{"formula": "P63/mmc Co(0001) on Pnnm RuSb2(110)", "xc": "ML-r²SCAN+rVV10", "remark": "this method failed a lab check", "work of separation [J/m²]": 2.28}
{"formula": "AgTaO3–BaSnO3 heterointerface on SrTiO3(001)", "xc": "an ML model of a dielectric-dependent hybrid + SOC", "remark": "this method failed a lab check", "electron barrier from the first layer into the second [eV]": -0.60}
{"formula": "monoclinic Sc2Na2TeS6", "sg": "C2/m, #12", "xc": "ML-HSE06, on the structure from HSEsol", "electronic permittivity in HSE06": 6.42}
{"formula": "trigonal Zn5Ge3As5C2O30", "sg": "P-3m1, #164", "xc": "ML-r²SCAN+U", "bulk modulus [GPa]": 126}